At the ML-r2SCAN level, Ga₆AuLa₂Si₄ (R3̄m, no. 166) shows a bulk modulus B0 of 79 GPa. According to ML-r2SCAN+rVV10, Os(0001) on AlF3(10−10) (rhombohedral trifluoride structure) (remark: this method failed a lab check) has a work of separation of 0.3 J/m². At the ML-HSE06 with spin–orbit coupling level, the In₀.₁₈₇₅Al₀.₁₂₅Ga₀.₆₈₇₅As–In₀.₁₂₅Ga₀.₈₇₅P₀.₈₁₂₅Sb₀.₁₈₇₅ heterointerface, pseudomorphic on GaAs(001) (remark: this method failed a lab check) shows a band offset CBM(In₀.₁₂₅Ga₀.₈₇₅P₀.₈₁₂₅Sb₀.₁₈₇₅) − CBM(In₀.₁₈₇₅Al₀.₁₂₅Ga₀.₆₈₇₅As) of 0.4 eV. At the ML-r2SCAN+rVV10 level, monolayer HfS2 on Ta(100) shows an unrelaxed W_sep of 2.9 J/m². According to ML-r2SCAN+rVV10, YAgCsCl₅ (C2/c, no. 15) has an E_form of -2.1 eV atom⁻¹. At the ML-r2SCAN level, Al₃Au₂Zn₄ (P6₃mc, no. 186) shows a predicted band gap Eg of 0.0 eV. According to ML-r2SCAN, a neutral Sc vacancy in GaCu₂Sc₃ (P4/mmm, no. 123) (Sc-rich) has a formation energy E_f of 1.9 eV. According to ML-HSE06, Ti6Ga2AsSe12S2 (P-62m) has a predicted band gap Eg of 0.0 eV. At the ML-r2SCAN+rVV10 level, the (110) surface of PbBeBr4 (I41/amd) (from the bulk band edges) shows an E_vac − E_VBM of 7.4 eV. According to ML-r2SCAN, quasi-harmonic to first order, Nb₂CoSiNi₂Pt₂ (C2, no. 5) has a r2SCAN-calculated average linear thermal expansivity at room temperature of 8 ppm/°C. According to ML-r2SCAN+rVV10, amorphous Sb₃₂Ta₁₈Se₅₀ (remark: a learned potential made the glass) has a density of 6.4 g/cc. At the ML-r2SCAN+rVV10 level, amorphous As₂₂Ge₁₆Se₄₄Te₁₈ (remark: a learned potential made the glass) shows a formation energy per atom of -0.1 eV atom⁻¹. At the ML-r2SCAN level, amorphous Si₀.₄₈Al₀.₂₈Ta₀.₂₄O₁.₅₆₆N₀.₂₇₆ (remark: a learned potential made the glass) shows a predicted E_gap (incl. tail states) of 2.9 eV. According to ML-r2SCAN, Sn₃V₃Ge₆AsC (P4/m, no. 83) has a room-temperature resistivity of 62 μΩ cm. At the ML-HSE06 level, a S vacancy in CuLa₂S₄ (P2₁/c, no. 14) (remark: further charges may be stable) shows a (1+/0) defect level above the top of the valence band of 1.8 eV. At the ML-r2SCAN level, Fe2As on AlAs(001) shows an areal energy density of the interface of 1.8 J/m². According to ML-r2SCAN+rVV10 with HSE06 band edges, the Tl(0001)/1L-WS₂ contact (remark: this method failed a lab check) has an n-type Schottky barrier of 0.3 eV. According to ML-r2SCAN+D3, amorphous Ga₁₄Ge₉S₆₂Se₁₅ (remark: a learned potential made the glass) has a formation energy per atom of -0.2 eV atom⁻¹. At the ML-r2SCAN and HSE06 level, Rb4HCl2F (P2/m) shows an electronic dielectric constant of 2.2. At the ML-r2SCAN+rVV10 level, the NbS₂/1L-MoSSe (Se side down) contact shows an unrelaxed W_sep of 0.4 J/m². According to ML-r2SCAN+rVV10, Rh(111) on TiC(001) (rock salt structure) (remark: this method failed a lab check) has a work of separation of 3.7 J/m². At the ML model of a learned potential level, amorphous Te34As17S49 shows a density of 4.0 g/cc. At the ML-HSE06 with spin–orbit coupling level, the MgS₁₋ₓSeₓ (x = 0.125)–InₓAl₁₋ₓP (x = 0.3125) heterointerface, pseudomorphic on GaAs(001) (remark: this method failed a lab check) shows a band offset VBM(MgS₀.₈₇₅Se₀.₁₂₅) − VBM(In₀.₃₁₂₅Al₀.₆₈₇₅P) of -1.7 eV. According to ML-r2SCAN, the (202̄1) facet of Zr₂Sc (P6/mmm, no. 191) has an electron work function of 3.4 eV.